# ML estimates for real and hypothetical materials

[ML-r²SCAN+rVV10 with HSE06 band edges] TcSeS (P63mc), S_i defect, in the growth environment that most promotes this defect (remark: further charges may be stable): formation energy ΔEf with the Fermi level at the center of the bandgap = 2.99 eV
[ML-r²SCAN+rVV10 with HSE06 band edges] CdTe (P63mc), Sb on Te's site, in the growth that favours it most (remark: further charges may be stable): formation energy ΔEf with the Fermi level at the center of the bandgap = 0.59 eV
[ML-r²SCAN+rVV10 with HSE06 band edges] Rb2GeS3 (C2/m), Ge_Rb defect, in the growth environment that most promotes this defect (remark: further charges may be stable): formation energy ΔEf with the Fermi level at the center of the bandgap = 1.37 eV
[ML-r²SCAN+rVV10 with HSE06 band edges] ordered InAs0.5P0.5 (R3m), Mg_In defect, in the growth environment that most promotes this defect (remark: further charges may be stable): formation energy ΔEf with the Fermi level at the center of the bandgap = 0.57 eV
[ML-r²SCAN with HSE06 band edges] Cd2GeS4 (Pnma), S vacancy, in the growth that favours it most (remark: further charges may be stable): formation energy ΔEf with the Fermi level at the center of the bandgap = 1.21 eV
[ML-r²SCAN+rVV10 with HSE06 band edges] Cd2SnO4 (Ama2), V_O defect, in the growth environment that most promotes this defect (remark: further charges may be stable): formation energy ΔEf with the Fermi level at the center of the bandgap = -1.21 eV
[an ML model of the study of a defect (r²SCAN, against HSE06's band edges)] Si4C (Cm), B on C's site (remark: further charges may be stable): formation energy of the defect with the Fermi level at mid-gap, under growth conditions that favour it = 0.38 eV
[ML-r²SCAN+rVV10 with HSE06 band edges] ordered In0.5Ga0.5As (P-4m2), N_As defect, in the growth environment that most promotes this defect (remark: further charges may be stable): formation energy ΔEf with the Fermi level at the center of the bandgap = 1.74 eV